The ML-estimated mean atomic volume of CuNdSe3Sr (Pnma) has a value of 24.9 Å³ per atom. The ML-estimated mean atomic volume of TiRu0.8C0.2 has a value of 13.68 Å³ per atom.